Estimates, from a fitted model

# ML-estimated volume per atom [Å^3]; ML-estimated volume modulus [gigapascals]
SrSc3AgS6 is 21.3, 76
terbium(III) hydride is 9.78, 90
Na6CaTi3WO13 is 13.16, 71
YOs is 20.0, 140
IrPbO4 is 13.52, 90
CsAl2Cr5Se2S9 is 19.83, 67
NdCO3F is 12.04, 100
K2H16SeO12 is 10.29, 20
Fe3Cu2 is 12.16, 130
Ba2Bi2S3O2 is 24.6, 43
Na5N8 is 14.31, 26
NaPrP4O12 is 12.99, 61
Ba16H26ZnF12N2O3 is 16.04, 36
Eu9Zn2Ga4Ag2P12 is 23.1, 57
Ca10P3Br7 is 28.1, 35
Al2Si is 18.08, 77